Surrogate-model predictions

SiC (P63mc), vacancy-assisted In on C sites (with V_C), q = 0, 4H; estimated r2SCAN; migration barrier: 5.05 eV
α-GaN, substitutional C on the Ga sublattice next to Ti replacing a Ga atom; ML-HSE06 (remark: shallow levels aren't counted); distance of the +1/0 level below the conduction band: 0.21 eV